formula	symmetry	theory	predicted band gap [eV]
Sc2Tl6Co8Pd8Ru	Amm2	ML-r2SCAN meta-GGA	0.0